Values estimated by a neural network for materials that may not exist (not first-principles results)

- SrCoPdGe<sub>2</sub> (I-4m2, #119): ML-DFT-r2SCAN reflectivity at the dip 40 %
- Sr<sub>4</sub>Al<sub>4</sub>SiGe<sub>6</sub>Pd (Pm, #6): ML-DFT-r2SCAN reflectivity at the dip 43 %
- Mg5Au4Bi (P4/mmm): ML-DFT-r2SCAN reflectivity at the dip 78 %
- AgPd<sub>2</sub> (Immm, #71): ML-DFT-r2SCAN reflectivity at the dip 53 %
- Mn<sub>3</sub>Pd<sub>2</sub>CuAl<sub>3</sub> (P-62m, #189): ML-DFT-r2SCAN reflectivity at the dip 48 %
- NbSn (P2<sub>1</sub>3, #198): ML-DFT-r2SCAN reflectivity at the dip 43 %
- HfTiRuIr (P2<sub>1</sub>/m, #11): ML-DFT-r2SCAN reflectivity at the dip 50 %
- MgPd<sub>2</sub>Ga (P4/mmm, #123): ML-DFT-r2SCAN reflectivity at the dip 32 %
- Sc<sub>8</sub>CoGa<sub>2</sub> (C2/m, #12): ML-DFT-r2SCAN reflectivity at the dip 46 %
- ZrPtZn<sub>2</sub> (F-43m, #216): ML-DFT-r2SCAN reflectivity at the dip 40 %
- Ba<sub>12</sub>Sr<sub>3</sub>Li<sub>3</sub>Ge<sub>17</sub>Au<sub>4</sub> (Pm, #6): ML-DFT-r2SCAN reflectivity at the dip 37 %
- Ba<sub>4</sub>SrAl<sub>5</sub>Sn (P-6m2, #187): ML-DFT-r2SCAN reflectivity at the dip 47 %
- Sc3AuIn2 (P4/mmm): ML-DFT-r2SCAN reflectivity at the dip 45 %
- Y<sub>8</sub>As<sub>3</sub>W<sub>2</sub>Se<sub>2</sub>O (P-4m2, #115): ML-DFT-r2SCAN reflectivity at the dip 32 %
- CaPd<sub>5</sub>As<sub>2</sub> (P3<sub>1</sub>21, #152): ML-DFT-r2SCAN reflectivity at the dip 46 %
- MgIrIn (P4<sub>2</sub>/mmc, #131): ML-DFT-r2SCAN reflectivity at the dip 26 %